However they are worded, all statements below give machine-learned estimates of the named method's results, not calculations or measurements. Some random noise has been added.

In the ML-HSE06 description of the F-on-Ge substitution and a single Na atom replacing Ge side by side in germanium, the binding energy (cost of moving the two defects far apart, all species neutral) is 3.4 eV.
Our ML-HSE06 estimate of the binding energy for SiGe (F-43m) containing a single Ag interstitial and interstitial vanadium as nearest neighbours (remark: all defects neutral) is 0.7 eV.
The binding energy of the added interstitial for interstitial Au held at a vacant site bordered by two Ge in substitutional positions in Si (remark: all defects neutral), according to ML-HSE06, is 5.5 eV.
The ML-HSE06 data give the total binding energy for a cluster of three Ge substituted next to a vacancy in Si (Fd-3m) (remark: all defects neutral) as about 1.58 eV.
